Rough figures, taken from calculations and perturbed at random

We ran approximate HSE06 on Sn on Ga's site next to Zn on Ga's site in beta-Ga2O3 [C2/m] and found that its pairing energy for (Sn_Ga–Zn_Ga)^{2+} formed from Sn_Ga^{+} + Zn_Ga^{+} (positive if bound) is 0.06 eV.
We ran approximate HSE06 on a N vacancy defect next to a substitutional Zr impurity at the Al site in 2H-AlN and found that its pairing energy for neutral defects (positive if bound) is 2.25 eV.
When an O vacancy defect next to a substitutional Y impurity at the Hf site in monoclinic HfO2 [P21/c, #14] is calculated with approximate HSE06, the pairing energy for (Y_Hf–Vac_O)^{2-} formed from Y_Hf^{-} + Vac_O^{-} (positive if bound) is -0.5 eV.
When Cl on C's site next to N on C's site in 4H-SiC [P63mc] is calculated with approximate HSE06, the pairing energy for (Cl_C–N_C)^{3+} formed from Cl_C^{2+} + N_C^{+} (positive if bound) is -0.77 eV.
We ran approximate HSE06 on Ga on Si's site next to interstitial K in α-quartz SiO2 [P3221] and found that its pairing energy for neutral defects (positive if bound) is 6.89 eV.
When a substitutional N dopant next to a substitutional Au dopant in diamond cubic Si is calculated with approximate HSE06, the pairing energy for neutral defects (positive if bound) is 1.72 eV.